MnZr on amorphous ZrO2; ML-r2SCAN (remark: a learned potential made the glass); unrelaxed work of separation: 3.75 J/m²
V3Pt deposited on amorphous zirconia; ML-r2SCAN (remark: a learned potential made the glass); unrelaxed work of separation: 3.38 J/m²
AuCa on amorphous HfSiO4; ML-r2SCAN (remark: a learned potential made the glass); unrelaxed work of separation: 1.89 J/m²
WTc deposited on amorphous silica; ML-r2SCAN (remark: a learned potential made the glass); unrelaxed work of separation: 1.58 J/m²
largely disordered AgRe on amorphous Al2O3; ML-r2SCAN (remark: a learned potential made the glass); unrelaxed work of separation: 0.86 J/m²
crystalline CrTiN2 deposited on amorphous zirconia; ML-r2SCAN (remark: a learned potential made the glass); unrelaxed work of separation: 1.97 J/m²
Au3Ir deposited on amorphous hafnium oxide; ML-r2SCAN (remark: a learned potential made the glass); unrelaxed work of separation: 0.73 J/m²
Ti3Ta deposited on amorphous hafnium oxide; ML-r2SCAN (remark: a learned potential made the glass); unrelaxed work of separation: 4.05 J/m²